# ML estimates for materials that may not exist (not calculations)

## In2Hf4N3 in P-3m1
ML-DFT (r2SCAN) results
ε″ (interband, 0.75 eV): 46.1

## Sr2OBrF in C2/m
ML-r2SCAN shifted to the HSE06 gap results
direct absorption onset at α = 10 μm⁻¹: 5.98 eV

## MnRh4N8 in I4/mmm
ML-DFT (r2SCAN) results
stiffness matrix element C13: 129 GPa

## TlGaAl2Cl8 in P-3m1
ML-r2SCAN+rVV10 shifted to the HSE06 gap results
direct absorption onset at α = 1 μm⁻¹: 5.39 eV

## TlGeBr2F in P2_1/m
ML-r2SCAN+rVV10 shifted to the HSE06 gap results
optical anisotropy Δn in the long-wavelength limit: 0.231

## Ba9SrAgAs7 in P1, temp. 300 K
ML-r2SCAN+rVV10 results
90% thermal conductivity accumulation frequency: 74.8 1/cm

## Sc2PdSi2 in C2/m
ML-DFT (r2SCAN) results
R(550 nm): 47.5 %

## Lu2Ge2O7 in C2/m
ML-DFT (r2SCAN) results
α_h: 6.0